ML estimates for possibly hypothetical materials

Calculations on Sn₁₃Ni₁₅Co₂Ti₂Hf₁₂ (C2) with ML-r²SCAN yield a bulk resistivity at room temperature of 69 micro-ohm cm.
Calculations on Na(110) on VSi2(11−21) (C40 structure) with ML-r2SCAN+rVV10 (remark: this method failed a lab check) yield a work of separation (WoS) of 1.14 J m-2.
With ML-r²SCAN, we obtain for Bi₃Au₂Sr (C2/m) a plasma frequency of 3.43 eV.
With ML-r²SCAN, we obtain for the O₃Mg₄Mn₄ (013) surface (Immm) a surface energy γ of 1.09 J m-2.
Calculations on Ta4Ru5Zn (R-3m) with ML-r²SCAN yield a bulk modulus K of 259 GPa.
With ML-r2SCAN and HSE06, we obtain for In₃YO₆ (P1) an ε(0) of 12.9.
With an ML model of the study of adsorption in HSE06 (starting from r2SCAN's structures), we obtain for the HgAg₂GeS₄ (211) surface (I4̄) a HSE06 adsorption energy of CO of -0.27 eV.
Calculations on Cd₇Cr₂₂Cs₂S₄₁ (C2) with ML-r2SCAN+rVV10 yield a directionally averaged lattice thermal conductivity κl at 300 K for a monoisotopic composition (Peierls–Boltzmann equation, r2SCAN) of 4.0 W/(m·K).
With ML-r2SCAN with hybrid band edges, we obtain for a-ZnO₀.₇₃N₀.₁₈ deposited on GaN (remark: a learned potential made the glass; this method failed a lab check) a conduction band offset ΔEc (positive if lower in the semiconductor) of -0.78 eV.
With ML-r2SCAN+rVV10, we obtain for the MgTe (112̄0)/SrS (100) interface (remark: this method failed a lab check) a work of interfacial separation of 0.44 J m-2.
Calculations on a Si (111)/BeS (111)A stack, lattice match 3 with ML-r2SCAN+rVV10 with HSE06 band edges yield a valence band offset ΔEv (positive if lower in the substrate) of 2.20 eV.
With ML-r²SCAN, we obtain for the Sn₃Ge₉O₂₉ (001) surface (C2/m) a r²SCAN adsorption energy of H of -1.55 eV.
Calculations on Li2CdTe2 (R3m) with ML-r2SCAN+rVV10 yield a bulk modulus K of 31.2 GPa.
With ML-DD-RSH-CAM, we obtain for O_N in MoN₂ (P6₃/mmc) (remark: further charges may be stable) a (+/0) thermodynamic transition level above the valence band edge of 0.73 eV.
Calculations on glassy Hf₀.₄₉Ga₀.₃Si₀.₂₁OxNy (N/(N+O) = 0.5) with ML-r2SCAN+rVV10 (remark: a learned potential made the glass) yield a Young's modulus of 149 GPa.
With ML-RPBE, we obtain for the HfLu₂N₃ (112̄1) surface (P3̄m1) a RPBE adsorption energy of N of 0.47 eV.
With ML-r2SCAN+rVV10, we obtain for AgK₄CsP₂ (P6₃/mmc) an electron effective mass of 0.30 m_0.
Calculations on the CuS₂ (110)/cubic CdS (110) interface with ML-r2SCAN+rVV10 (remark: this method failed a lab check) yield a work of interfacial separation of 0.60 J m-2.
Calculations on W₃Rh₅Ga₃VSr₂ (P4/nmm) with ML-r²SCAN yield a plasma frequency of 2.88 eV.
Calculations on the Mn₅CrTi₄ (212) surface (P4/mmm) with ML-r²SCAN yield an E_vac − EF of 3.77 eV.
Calculations on Sc₂Hf₆Si (P6̄2m) with ML-r²SCAN yield a plasma frequency of 2.11 eV.
With ML-r²SCAN, we obtain for the AgNi (110) surface (I4cm) an E_vac − EF of 4.41 eV.
Calculations on the In₀.₆₈₇₅Ga₀.₃₁₂₅As₀.₇₅P₀.₂₅/GaSb₀.₄₃₇₅As₀.₅₆₂₅ interface on InP(110) with ML-HSE06 with spin–orbit coupling (remark: this method failed a lab check) yield a conduction band offset ΔEc (positive if lower in the first layer) of 0.33 eV.
With ML-HSE06 with spin–orbit coupling, we obtain for the Ga₀.₆₈₇₅Al₀.₃₁₂₅Sb/In₀.₅₆₂₅Al₀.₄₃₇₅As₀.₇₅Sb₀.₂₅ interface on GaSb(110) (remark: this method failed a lab check) a valence band offset ΔEv (positive if lower in the second layer) of 0.44 eV.
Calculations on AgYSe2 (R-3m) with ML-r²SCAN yield a bulk modulus K of 60 GPa.
With ML-r²SCAN, we obtain for CuNbO₂ (R3̄m) an ε(0) of 21.8.
With ML-r2SCAN+rVV10, we obtain for the C₉H₂₀O₄S₂ (001) surface (P1̄) a surface energy γ of 0.11 J m-2.
Calculations on the Ir₃La₄Ge (101) surface (Pmm2) with ML-r²SCAN yield a surface energy γ of 0.91 J m-2.
Calculations on In₅Cu₃Y₂ (Ibam) with ML-r²SCAN yield a bulk resistivity at room temperature of 22.4 micro-ohm cm.
With ML-r²SCAN, we obtain for the HgBr₂ (111) surface (Fm3̄m) (from the bulk band edges) an IP of 7.09 eV.
With ML-r2SCAN with HSE06 band edges, we obtain for the Zr₆FeAl₂–InAlAs₂ (001) interface (remark: this method failed a lab check) an n-SBH of 0.39 eV.
Calculations on GaNbTi₃Ca₁₇Sr₂ (I4/mmm) with ML-r²SCAN yield a G of 12.4 GPa.